Surrogate-model predictions

With surrogate r²SCAN+rVV10, we obtain for ZrH2(101) grown on YAg(100) a separation work of 2.1 J/m².

With surrogate r²SCAN+rVV10, we obtain for Cu3Sn(100) grown on B13C2(0001) a separation work of 2.9 J/m².

Calculations on R-3c Ga2O3(01-12) on Pnma Sr2Si(100) with surrogate r²SCAN+rVV10 yield a separation work of 1.4 J/m².

Calculations on TbZn(100) grown on MoN(10-10) with surrogate r²SCAN+rVV10 yield a separation work of 3.7 J/m².

Calculations on RuAl(100) grown on CdSiAs2(110) with surrogate r²SCAN+rVV10 (remark: this method failed a lab check: work of separation) yield a separation work of 4 J/m².

With surrogate r²SCAN+rVV10, we obtain for Ni(111) grown on Sr2PdO3(001) (remark: this method failed a lab check: work of separation) a separation work of 0.9 J/m².

With surrogate r²SCAN+rVV10, we obtain for Pm-3m ZrRh3(111) on C2/m Pt3Si(11-1) a separation work of 4.6 J/m².

Calculations on the NiSi2(110)–Rh(111) interface with surrogate r²SCAN+rVV10 (remark: this method has passed no lab check, and failed one on pairs that react) yield an ideal work of separation (W_sep) of 4.5 J/m².